At the ML-r2SCAN level, the (110) surface of Ta3Mo2C (space group P4132) shows a surface energy σ of 3.01 J/m^2.

According to ML-PBEsol+SOC, SrAgSb (space group P-6m2) has a ρ(300 K) of 48 μΩ-cm.

At the ML-PBEsol level, O₃Ti₄Zr₈ (space group #12) shows an incompressibility of 136 GPa.

At the ML-r2SCAN+rVV10 with HSE06 band edges level, monolayer MoTe2 on 1T-TaSe2 (remark: this method failed a lab check) shows a barrier height Φ_Bn of 1.08 eV.

At the ML-r2SCAN level, melt-quenched amorphous Si₀.₈₃Sc₀.₁₇O₁.₁₉N₀.₄₉ (remark: a learned potential made the glass) shows an E_form of -2.41 eV per atom.

According to an ML model of the study of a defect (r2SCAN+rVV10, against HSE06's band edges), the point defect Cᵢ in Ag₂CdGeSeTe₃ (space group #8) (remark: further charges may be stable) has a formation energy of the defect with the Fermi level at mid-gap, under growth conditions that favour it of 3.98 eV.

At the ML-r2SCAN level, Sn in Al at 550 K shows a Gibbs free energy of grain boundary segregation of -0.67 eV.

At the ML-r2SCAN level, the Ge–S antisite pair in GeO₄S (space group #88) (charge: 0) shows a swap energy ΔE_swap for two nearby atoms of 2.10 eV.

At the ML-HSE06 on a learned potential's paths level, oxygen vacancy (V_O) diffusion in Al₆Cd₄O₁₃ (space group #45) (ion charge: -2, path: the easiest) shows a migration barrier of 1.06 eV.

At the ML model of the study of a defect (r2SCAN, against HSE06's band edges, with one trapped carrier's self-interaction removed) level, the point defect Zn_Ga in GaNdO₄Sr (space group #14) (remark: further charges may be stable) shows a formation energy of the defect with the Fermi level at mid-gap, under growth conditions that favour it of 0.00 eV.

According to ML-r2SCAN+rVV10 with HSE06 band edges, F-43m InAs(110) on P63/mmc BaAgSb(10-12) has a barrier height for holes going from InAs to BaAgSb of -0.83 eV.

According to ML-HSE06, the point defect Fe_Li in I₆Li₂O₁₈Pt (space group #143) (remark: further charges may be stable) has a (+/0) defect level above the top of the valence band of 2.69 eV.

At the ML-r2SCAN with HSE06 band edges level, the point defect V_Te in BaGeSe₆Te (space group #149) (remark: further charges may be stable) shows a (+/0) defect level above the top of the valence band of 0.60 eV.

At the ML-r2SCAN level, the (110) surface plane of Mn₂Rh₄Y (space group #62) shows a work function φ of 4.02 eV.

According to ML-r2SCAN+rVV10, the (401̄) surface plane of IrSb₃Sr₃ (space group #12) has a work function φ of 3.19 eV.

According to ML-r2SCAN+rVV10 with HSE06 band edges, Fm-3m VH2(110) on P42/mnm ZnSb2O6(100), fit 3 (remark: this method failed a lab check) has a barrier height Φ_Bn of -0.41 eV.